Estimated by a model fitted to DFT

Crystal; Method; Remark; Work of separation [J m⁻²]
V2C(010) [Pbcn]/YAlO3(110) [Pnma] interface; estimated r2SCAN+rVV10; this method failed a lab check: work of separation; 2.5
Mo2B(001) [I4/mcm]/YSi(111) [Cmcm] interface; estimated r2SCAN+rVV10; -; 3.5
MgMoN2(10-12) [P6_3/mmc]/AgBr(100) [Fm-3m] interface; estimated r2SCAN+rVV10; -; 0.8
V3Sn(100) [Pm-3n]/Dy(10-10) [P6_3/mmc] interface; estimated r2SCAN+rVV10; -; 2.9
Ru7B3(0001) [P6_3mc]/PrMg(100) [Pm-3m] interface; estimated r2SCAN+rVV10; -; 4.1
Fm-3m LiI(110) on R-3m RbTbS2(10-14); estimated r2SCAN+rVV10; -; 0.4
Zr2Si(101) [I4/mcm]/Si(110) [Fd-3m] interface; estimated r2SCAN+rVV10; this method failed a lab check: work of separation; 2.9
P63/m Si3N4(10-10) on Immm Li2PdO2(001); estimated r2SCAN+rVV10; -; 2.7
V2C(010) [Pbcn]/V3Sb(110) [Pm-3n] interface; estimated r2SCAN+rVV10; -; 6.1
Co(0001) [P6_3/mmc]/ScPd3(100) [Pm-3m] interface; estimated r2SCAN+rVV10; -; 3.6
LaZn(111) [Pm-3m]/Ti2AlC(0001) [P6_3/mmc] interface; estimated r2SCAN+rVV10; -; 2.9
NiGe(001) [Pnma]/PtS(101) [P4_2/mmc] interface; estimated r2SCAN+rVV10; this method failed a lab check: work of separation; 1.8
MoS2(0001) [P6_3/mmc]/InPS4(100) [I-4] interface; estimated r2SCAN+rVV10; -; 0.2
Im-3m Ta(100) on P-3m1 Mg3Sb2(01-11); estimated r2SCAN+rVV10; this method failed a lab check: work of separation; 2.1
MgGeN2(120) [Pna2_1]/KCuO2(110) [Cmcm] interface; estimated r2SCAN+rVV10; -; 1
R-3 YI3(0001) on P21/m PbTi3O7(001); estimated r2SCAN+rVV10; -; 0.3
Ni(110) [Fm-3m]/YGe3(001) [Cmcm] interface; estimated r2SCAN+rVV10; -; 3.4
K(110) [Im-3m]/YPt2(111) [Fd-3m] interface; estimated r2SCAN+rVV10; -; 1.3
Pmmn Cu3Ge(001) on I-42d SiO2(101); estimated r2SCAN+rVV10; this method failed a lab check: work of separation; 1.6
TiAlN2(110) [P4/mmm] [rock salt (100)]/ThGe(100) [Fm-3m] interface; estimated r2SCAN+rVV10; -; 1.8
Cmcm BaZnOS(011) on P-3m1 ThCu2P2(0001); estimated r2SCAN+rVV10; -; 0.8
SrGa4(101) [I4/mmm]/Sc3InN(100) [Pm-3m] interface; estimated r2SCAN+rVV10; -; 2.2
YB2(10-11) [P6/mmm]/PdCu3(100) [Pm-3m] interface; estimated r2SCAN+rVV10; -; 3.1
P63/mmc Ti(0001) on Immm Nb3B4(101); estimated r2SCAN+rVV10; -; 5.6